Approximate values: calculated results with some random noise added.

Using approximate HSE, we find that the transition level above valence band (0/-2) for an interstitial H atom neighboring Be substituting for B in h-BN (P6_3/mmc, no. 194) is 4.55 eV.
Within the approximate HSE approximation, the transition level above valence band (+2/+1) for N substituting for O neighboring F substituting for O in orthorhombic HfO2 (Pca2_1, no. 29) takes the value 1.16 eV.
Approximate r²SCAN puts the transition level above valence band (+1/0) for Ga on Al's site next to Ti on Al's site in alpha-Al2O3 (R-3c) at 3.41 eV.
For a vacant Sn site neighboring Ta substituting for Sn in rutile SnO2 (remark: Ta_Sn–v_Sn(+2) can rearrange into a lower defect; the host may rearrange around Ta_Sn–v_Sn(+2); a lower state of Ta_Sn–v_Sn(+2) may be missing; Ta_Sn–v_Sn(+1) can rearrange into a lower defect; the host may rearrange around Ta_Sn–v_Sn(+1); Ta_Sn–v_Sn can rearrange into a lower defect), the transition level above valence band (+2/+1) at the approximate r²SCAN level of theory is 0.0 eV.
Result for Lu substituting for Hf neighboring Ca substituting for Hf in monoclinic HfO2 (remark: the host may rearrange around Ca_Hf–Lu_Hf(0); the host may rearrange around Ca_Hf–Lu_Hf(-1)), approximate PBE0 level, transition level above valence band (0/-1): 1.6 eV.
Applied to Si substituting for Hf neighboring La substituting for Zr in monoclinic ordered Hf0.5Zr0.5O2 (Pc, no. 7, an ordered alloy), approximate r²SCAN gives the transition level above valence band (0/-1) as -0.02 eV.
Approximate r²SCAN | an interstitial H atom neighboring N substituting for O in monoclinic HfO2 | transition level above valence band (0/-2) | about 3.89 eV
For a zinc divacancy in ZnO (remark: the host may rearrange around v_Zn–v_Zn(-1)), the transition level above valence band (-1/-3) at the approximate PBE0 level of theory is 2.01 eV.
